Neural-network predictions for possibly hypothetical materials (not simulated directly):

When palladium disulfide (PdS₂) (Fd3̄m, #227) (T/K = 300) is calculated with ML-r2SCAN, the median MFP of heat-carrying phonons is 169 nm. When CaGd2Pt4O12 (Cmme) is calculated with ML-r2SCAN, the arithmetic mean of the phonon frequencies is 369 cm^-1. We ran ML-r2SCAN+rVV10 on GdLiI (Cmce, #64) and found that its formation energy with SOC is -0.90 eV atom⁻¹. We ran ML-r2SCAN on Mg₂InNbN₄ (Pmn2₁, #31) and found that its E-modulus is 157 GPa. We ran ML-r2SCAN+rVV10 shifted to the HSE06 gap on RbHf2Tl3In4O12 (R-3m) and found that its long-wavelength Δn is 0.033. When Ra₄Sr₂CuSiO₉ (P2₁/m, #11) is calculated with ML-r2SCAN, the mass density is 7.18 g/cc. We ran ML-r2SCAN on PdW₈ (I4/mmm, #139) and found that its A^U is 0.106. We ran ML-r2SCAN on NaErSe₂ (R3̄m, #166) (remark: 4f levels left out) and found that its estimated change in the smallest direct energy gap per unit volumetric strain is 1.26 eV. We ran ML-r2SCAN on YCo₂Re₂ (I4/mmm, #139) and found that its free-carrier plasma energy without interband screening is 3.93 eV. We ran ML-r2SCAN on melilite-type Ca₂MgGe₂O₇ and found that its max. longitudinal piezo coefficient e is 0.10 C/m2. When Si₁₁N₁₃ (P6₃cm, #185) is calculated with ML-HSE06, the cell volume per atom is 10.8 Å3/atom. We ran ML-r2SCAN on Al₂Zn₂Ag (Cmmm, #65) and found that its λ × ρ0 is 9.2 ×10⁻¹⁶ Ω m².